crystal; symmetry; method; imaginary part of the dielectric constant due to interband transitions at 3 eV
Sc4GaSeS2; I-4m2; ML-r²SCAN; 7.38
monoclinic Ti2Ta4Ge3C3; C2/c, no. 15; ML-r²SCAN; 14.8
monoclinic intermetallic La3Rh7Sn4; C2/m, no. 12; ML-r²SCAN; 12.7
hexagonal intermetallic VCoGa; P6_3/mmc, no. 194; ML-r²SCAN; 14.3
MgV2GaMo2C2; P-6m2; ML-r²SCAN; 17.3
orthorhombic intermetallic V7Ga7Rh6; Immm, no. 71; ML-r²SCAN; 19.1
tetragonal ordered CaAu2Sn1.5Ge0.5; P-4m2, no. 115; ML-r²SCAN; 12.8
orthorhombic intermetallic SmCr4Al8; Aea2, no. 41; ML-r²SCAN; 18.7
trigonal CaHfZnAgAu2; P3m1, no. 156; ML-r²SCAN; 9.8
trigonal YZrCP; P-3m1, no. 164; ML-r²SCAN; 9.1
rhombohedral Ca8Ga6Si9Ni5; R-3m, no. 166; ML-r²SCAN; 13.3
trigonal intermetallic Sr2CuZn3; P-3m1, no. 164; ML-r²SCAN; 4.86
ZrCr10Fe2B10; P-3; ML-r²SCAN; 17.1
orthorhombic In2Cu4HgW2Au; Pmmm, no. 47; ML-r²SCAN; 15.3
SrInZn2Ga2; P-3m1; ML-r²SCAN; 13.3
orthorhombic intermetallic Ga5Pt3; Cmmm, no. 65; ML-r²SCAN; 14.5